compound	space group	system	theory	remark	result
europium dihydride	Pnma	-	ML-r2SCAN meta-GGA	without LO-TO splitting	highest phonon wavenumber at q = 0 (without LO–TO splitting) 1130 cm⁻¹
Au3FeIn20Se32	C2	-	ML-r2SCAN+rVV10	-	bulk modulus K 32 GPa
Sr3Ga3Ge2NbO14	P321	-	ML-r2SCAN meta-GGA	-	bulk modulus K 102 GPa
Au3Sc2Si	P63/mmc	(11-21) facet	ML-RPBE	-	RPBE-calculated adsorption energy E_ads for CO -0.9 eV